Machine-learning estimates, not calculations

Interstitial C next to interstitial F in Hf0.5Zr0.5O2 in hafnia's polar orthorhombic form, with Hf and Zr in alternate (001) planes was studied in surrogate HSE06 (remark: shallow levels aren't counted), where its ε(+1/0) above the valence band maximum equals 3.25 eV.